Surrogate-model predictions

PtAl(100)/molybdenum digermanide (101) junction by ML-predicted r2SCAN+rVV10 -> work of separation 2.66 J/m²
ditantalum nitride (10-10)/barium chloride (001) junction by ML-predicted r2SCAN+rVV10 (remark: this method failed a lab check: work of separation) -> work of separation 0.84 J/m²